Q: What does ML-DFT-r2SCAN give for Sb3B2 (C2/m)?
A: The enthalpy of formation is 0.1 eV/atom.